# Approximate values from a learned model for real and hypothetical materials

According to ML-r2SCAN+rVV10 with HSE06 band edges, a Sr$_{3}$SiO(010) [Pnma]/C(100) [Fd$\bar{3}$m] heterostructure has a hole barrier from Sr$_{3}$SiO into C of 1.49 eV.
At the ML-r2SCAN+U level, MgIn$_{2}$GeO$_{6}$ [R3, No. 146] shows an E$_{form}$ of -2.13 eV atom⁻¹.